These calculated values have been blurred a little, so none is exact

approximate hybrid DFT (HSE06) predicts that In_Hf–Y_Hf in monoclinic HfO2 (remark: the host may rearrange around In_Hf–Y_Hf(0)) has a (0/2-) charge transition level above the VBM of 1.21 eV.